Surrogate-model predictions

[estimated HSE] zinc-blende SiGe (F-43m), As on Si's site next to Hf on Si's site, an ordered alloy: binding energy of the complex (positive = bound) for Fermi energy at mid-gap = 0.04 eV
[ML-estimated HSE] C (Fd-3m), Be on C's site next to interstitial Li: binding energy of the complex (positive = bound) for Fermi energy at the conduction band edge = 2.91 eV
[ML-estimated HSE] β-N4Si3, C dopant on a N site complexed with a C dopant on a Si site (remark: shallow levels aren't counted): (3+/2+) thermodynamic transition level below the conduction band edge = 5.73 eV
[estimated HSE] c-Si, substitutional Hf dopant complexed with a substitutional Pt dopant: binding energy of the complex (positive = bound) for (Hf_Si–Pt_Si)[0] formed from Hf_Si[0] + Pt_Si[0] = 0.57 eV
[ML-predicted r²SCAN] CSi (F-43m), Ca interstitial migration, 3C, q = +2: migration barrier = 2.03 eV
[estimated HSE] rhombohedral AlLaO3 (R-3c), F dopant on an O site complexed with a Ga dopant on an O site: binding energy of the complex (positive = bound) for (F_O–Ga_O)[2+] formed from F_O[+] + Ga_O[+] = 0.23 eV
[ML-estimated HSE] ordered Hf0.5Zr0.5O2 (Pc), Na dopant on a Hf site complexed with an interstitial Na atom, ordered mixed crystal (remark: shallow levels aren't counted): (0/2-) thermodynamic transition level below the conduction band edge = 4.24 eV
[ML-predicted r²SCAN] ZnS (F-43m), Sn migration by the interstitial mechanism, zinc-blende, charge +2: migration barrier = 1.01 eV